ML-r²SCAN+rVV10 predicts that the Rh (111)/BeAl<sub>2</sub>O<sub>4</sub> (100) interface (remark: this method failed a lab check) has a W<sub>sep</sub> of 1.7 J m-2. ML-r²SCAN+rVV10 gives the Na (110)/Sr-terminated SrHfO<sub>3</sub> (101) interface (remark: this method failed a lab check) a W<sub>sep</sub> of 0.6 J m-2. ML-r²SCAN+rVV10 predicts that the V (110)/Mo<sub>2</sub>C (111) interface (remark: this method failed a lab check) has a W<sub>sep</sub> of 4.8 J m-2. ML-r²SCAN+rVV10 gives the CuPd (110)/B-terminated TiB<sub>2</sub> (0001) interface (remark: this method failed a lab check) a W<sub>sep</sub> of 4.2 J m-2. ML-r²SCAN+rVV10 gives the In (101)/YAlO<sub>3</sub> (010) interface (remark: this method failed a lab check) a W<sub>sep</sub> of 1.4 J m-2. ML-r²SCAN+rVV10 gives the Nb (110)/LaInO<sub>3</sub> (001) interface (remark: this method failed a lab check) a W<sub>sep</sub> of 3.1 J m-2. ML-r²SCAN+rVV10 gives the Sb (0001)/NiGe (210) interface (remark: this method failed a lab check) a W<sub>sep</sub> of 0.9 J m-2. ML-r²SCAN+rVV10 predicts that the Sb (0001)/BaWO<sub>4</sub> (001) interface (remark: this method failed a lab check) has a W<sub>sep</sub> of 0.3 J m-2.